Formula, Method, Remark, Formation energy per atom (E_form) [eV per atom]
amorphous 63.6HfO2–13.6Lu2O3–22.7MgO (mol%), ML-r2SCAN+rVV10, a learned potential made the glass, -3.62
amorphous Zr25Sb10Te23Se42, ML-r2SCAN+rVV10, a learned potential made the glass, -0.73
amorphous 34SnO2–31GeO2–24ZnO–11SiO2 (mol%), ML-r2SCAN+rVV10, a learned potential made the glass, -1.83
amorphous Sb24Ge8Si68, ML-r2SCAN+rVV10, a learned potential made the glass, 0.22
amorphous Mo83Hf17 oxide, ML-r2SCAN+rVV10, a learned potential made the glass, -2.48
amorphous P83H17 (ρ = 2.897 g/cm³), ML-r2SCAN+rVV10, a learned potential made the glass, 0.30
amorphous 37.3La2O3–59.2PbO–3.5Nb2O5 (mol%), ML-r2SCAN+rVV10, a learned potential made the glass, -2.69
amorphous Ge49Y19Se32, ML-r2SCAN+rVV10, a learned potential made the glass, -0.61
amorphous Se78Sn22 oxide, ML-r2SCAN+rVV10, a learned potential made the glass, -1.23
Fe88Ta12 glass, ML-r²SCAN, a learned potential made the glass, 0.13
amorphous Bi50La29Ti15Al6 oxide, ML-r2SCAN+rVV10, a learned potential made the glass, -2.47
Ni58Si33Nb9 glass, ML-r²SCAN, a learned potential made the glass, -0.42
amorphous 56.2SiO2–22.7ZnO–8.1Al2O3–13TiO2 (mol%), ML-r2SCAN+rVV10, a learned potential made the glass, -2.82
W67Y20B13 glass, ML-r²SCAN, a learned potential made the glass, 0.34
amorphous Ge25Sb8S67, ML-r2SCAN+rVV10, a learned potential made the glass, -0.25
amorphous 57.4Nb2O5–36.1SiO2–6.6Na2O (mol%), ML-r2SCAN+rVV10, a learned potential made the glass, -2.84
amorphous B67N10H15C8 (ρ = 2.000 g/cm³), ML-r2SCAN+rVV10, a learned potential made the glass, -0.03
amorphous Si36Sb47Te17, ML-r2SCAN+rVV10, a learned potential made the glass, 0.14
amorphous 53GeO2–27SnO2–20ZrO2 (mol%), ML-r2SCAN+rVV10, a learned potential made the glass, -2.06
amorphous Y42Ni26Al17Si15 oxide, ML-r2SCAN+rVV10, a learned potential made the glass, -3.21
amorphous 51.2ZrO2–22Sc2O3–26.8HfO2 (mol%), ML-r2SCAN+rVV10, a learned potential made the glass, -3.73
amorphous Ge65Hf35 oxide, ML-r2SCAN+rVV10, a learned potential made the glass, -2.39
amorphous Ti35In9Te56, ML-r2SCAN+rVV10, a learned potential made the glass, -0.43
amorphous 63.7Y2O3–13.3Nb2O5–23ZrO2 (mol%), ML-r2SCAN+rVV10, a learned potential made the glass, -3.69